R-3 CaSnF6(01-12) on F-43m GaN(111)A by ML-r²SCAN+rVV10 (remark: this method failed a lab check) → work of separation 1.84 J/m²
Mo2C (010)/NiSi (011) junction, fit 3 by ML-r²SCAN+rVV10 (remark: this method failed a lab check) → work of separation 3.94 J/m²
R-3m AgScO2(0001) on P-3m1 MgI2(0001) by ML-r²SCAN+rVV10 (remark: this method failed a lab check) → work of separation 0.56 J/m²
Nb3Si2 (100)/GaSe (0001) (P6_3/mmc) junction by ML-r²SCAN+rVV10 (remark: this method failed a lab check) → work of separation 1.19 J/m²
InGaP2 (001) [zincblende (100)]/RbAgO (110) junction by ML-r²SCAN+rVV10 (remark: this method failed a lab check) → work of separation 0.75 J/m²
monoclinic MoO2 (10-1)/Th (100) junction by ML-r²SCAN+rVV10 (remark: this method failed a lab check) → work of separation 3.34 J/m²
Fm-3m LiI(110) on P42/mnm ZnF2(101) by ML-r²SCAN+rVV10 (remark: this method failed a lab check) → work of separation 0.66 J/m²
RuAl (110)/cubic GaN (110) junction by ML-r²SCAN+rVV10 (remark: this method failed a lab check) → work of separation 2.55 J/m²
Na2S5 (011)/MgSe2 (100) junction by ML-r²SCAN+rVV10 (remark: this method failed a lab check) → work of separation 0.35 J/m²
P42/mnm RuO2(100) on P-3m1 CaO2H2(0001) by ML-r²SCAN+rVV10 (remark: this method failed a lab check) → work of separation 0.38 J/m²
CuCl (110)/ScPt (110) junction by ML-r²SCAN+rVV10 (remark: this method failed a lab check) → work of separation 1.64 J/m²
cubic ZnS (110)/Ag2GeS3 (100) junction by ML-r²SCAN+rVV10 (remark: this method failed a lab check) → work of separation 0.31 J/m²